ML estimates for real and hypothetical materials.

Calculations on Ga2Ge7 in P-3m1 with ML-r²SCAN yield an imaginary part of the interband dielectric function at 3 eV of 21.2.
With ML-r²SCAN, we obtain for tetragonal scandium silver antimonide Sc2AgSb in P4/mmm an imaginary part of the interband dielectric function at 3 eV of 11.8.
With ML-r²SCAN, we obtain for tetragonal intermetallic TiHf6In in P4/mmm an imaginary part of the interband dielectric function at 3 eV of 13.0.
With ML-r²SCAN, we obtain for triclinic intermetallic Ca3Zr4Zn in P-1 an imaginary part of the interband dielectric function at 3 eV of 9.8.
With ML-r²SCAN, we obtain for cubic manganese palladium arsenide MnPd2As in Fm-3m an imaginary part of the interband dielectric function at 3 eV of 13.8.
With ML-r²SCAN, we obtain for tetragonal intermetallic Ba4MgSn3 in I4/mcm an imaginary part of the interband dielectric function at 3 eV of 11.4.
Calculations on tetragonal intermetallic Ni8Cu in I4/mmm with ML-r²SCAN yield an imaginary part of the interband dielectric function at 3 eV of 10.3.
Calculations on orthorhombic thorium silver aluminum silicide Th3AgAlSi2 in Imm2 with ML-r²SCAN yield an imaginary part of the interband dielectric function at 3 eV of 13.4.
With ML-r²SCAN, we obtain for CoAu6Sb in P4/mmm an imaginary part of the interband dielectric function at 3 eV of 11.4.
With ML-r²SCAN, we obtain for InZr4Al in Pmma an imaginary part of the interband dielectric function at 3 eV of 15.9.
Calculations on hexagonal scandium nickel silicide Sc6NiSi2 in P-62m with ML-r²SCAN yield an imaginary part of the interband dielectric function at 3 eV of 12.3.
With ML-r²SCAN, we obtain for TaZrIrPt in Pmmm an imaginary part of the interband dielectric function at 3 eV of 17.7.
Calculations on cubic intermetallic HfMnOsRh in F-43m with ML-r²SCAN yield an imaginary part of the interband dielectric function at 3 eV of 17.8.
With ML-r²SCAN, we obtain for rhombohedral intermetallic BaPd4In2Fe in R-3m an imaginary part of the interband dielectric function at 3 eV of 8.0.
Calculations on tetragonal intermetallic Y3RuIn2 in P4/mmm with ML-r²SCAN yield an imaginary part of the interband dielectric function at 3 eV of 15.1.
Calculations on tetragonal intermetallic GdPt2Mg2 in I4/mmm with ML-r²SCAN yield an imaginary part of the interband dielectric function at 3 eV of 9.8.
Calculations on Mg4Al2Ga5 in P2/m with ML-r²SCAN yield an imaginary part of the interband dielectric function at 3 eV of 8.2.
Calculations on LaAl3Ga2 in Cmmm with ML-r²SCAN yield an imaginary part of the interband dielectric function at 3 eV of 16.6.
With ML-r2SCAN+rVV10, we obtain for Mn4In6Se20S5 in Pmma an imaginary part of the interband dielectric function at 3 eV of 6.60.
With ML-r²SCAN, we obtain for Y2ZrCu4Ge4 in Immm an imaginary part of the interband dielectric function at 3 eV of 17.5.
With ML-r²SCAN, we obtain for monoclinic intermetallic Sr5Mg4 in C2/m an imaginary part of the interband dielectric function at 3 eV of 3.29.
With ML-r²SCAN, we obtain for Mn3FeNi9Bi9Pd3 in C2/m an imaginary part of the interband dielectric function at 3 eV of 14.4.
With ML-r²SCAN, we obtain for orthorhombic intermetallic V6ZnRu in Cmmm an imaginary part of the interband dielectric function at 3 eV of 23.9.
With ML-r²SCAN, we obtain for monoclinic intermetallic Ag5Au2Bi in P2/c an imaginary part of the interband dielectric function at 3 eV of 7.17.